Output of a DFT surrogate for real and hypothetical materials:

C10H18CdBr4O8 (space group C2/m, monoclinic) by ML-r2SCAN+rVV10 shifted to the HSE06 gap -> predicted onset above band gap 0.133 eV
ZnAgF5 (space group P21/c) by ML-r2SCAN+U shifted to the HSE06 gap -> birefringence at long wavelengths 0.35
FePo2S5 (space group C2/c, monoclinic) by ML-r2SCAN -> widest phonon gap 15 cm-1
In5N4 (space group C2/m) by ML-r2SCAN -> net moment 0.000 μB/atom
AlInS12Sc6 (space group R3m, rhombohedral) by ML-r2SCAN+rVV10 and r2SCAN -> hole polaron mass 1.97 m_e
Br3IrO (space group P4_2/mnm, tetragonal) by ML-r2SCAN+rVV10 -> density 6.41 g/cm³
AlSb (110)/Ba2ZnBi2 (010) heterostructure by ML-r2SCAN+rVV10 with HSE06 band edges -> conduction offset (film less substrate) 0.65 eV
AlMg2SbSc2Te6 (space group Cmcm, orthorhombic) by ML-r2SCAN+rVV10 -> hydrostatic bulk modulus 46 GPa
Co3SiZr2 (space group R-3m, rhombohedral) by ML-r2SCAN -> interband ε2 (1.5 eV) 32.4
Ge2LiSr (space group Pnma, orthorhombic) by ML-r2SCAN -> permittivity at 633 nm (ε1) 8.1
BiCaPt5Y4 (space group Immm, orthorhombic) by ML-r2SCAN -> mean interband ε2 from 800 to 2500 nm 31.0
a-Ta-Hf-Zn-La-O (cation ratio Ta:Hf:Zn:La = 35:33:24:8) by ML-r2SCAN+rVV10 (remark: a learned potential made the glass) -> mean coordination of the cations 5.81
Ga3HfNb12 (space group Pmmm, orthorhombic) by ML-r2SCAN -> least unscreened plasma energy over polarisations 2.96 eV
AuMg6Ti2 (space group C2/m, monoclinic) by ML-r2SCAN -> colour CIELAB (L*) 83.2
Al2CaMg2N4 (space group Cm, monoclinic) by ML-r2SCAN -> largest thickness coupling k2 5.19 %
Al6B6Ir5Y18 (space group P3m1, trigonal) by ML-r2SCAN -> colour CIELAB (L*) 75.7
HKN3O2 (space group P2_1/c, monoclinic) by ML-r2SCAN -> elastic constant (C12) 15 GPa
Ca4Ge2Hg2Pt5Re (space group P1, triclinic) by ML-r2SCAN -> cohesive energy 4.48 eV/atom
Ca5LaPt6 (space group Cmmm) by ML-r2SCAN -> Poisson ratio 0.323
InN6Pd (space group P4/mmm, tetragonal) by ML-r2SCAN -> sunlight absorbed by an opaque piece 57.6 %
Ce2CaCo (space group Pnma) by ML-r2SCAN -> absorption of a small sphere in water (700 to 1350 nm) 5.04 μm²/μm³
Ag6GeO4(WO4) (space group I41/amd) by ML-r2SCAN -> elastic constant (C44) 17.5 GPa
Ca4H6O (space group P6_3mc, hexagonal) by ML-r2SCAN -> r2SCAN gap without the coupling 3.79 eV
B2Gd2Na2O10Te (space group P2_1/c, monoclinic) by ML-r2SCAN -> elastic constant (C33) 183 GPa